Estimates from a network trained on simulations (not simulated directly)

| Formula | Method | Remark | Estimated band gap E<sub>g</sub> including band-tail states [eV] |
|---|---|---|---|
| a-Si<sub>0.79</sub>Ti<sub>0.11</sub>Y<sub>0.1</sub>O<sub>1.058</sub>N<sub>0.595</sub> | ML-hybrid DFT (HSE06) | a learned potential made the glass | 3.27 |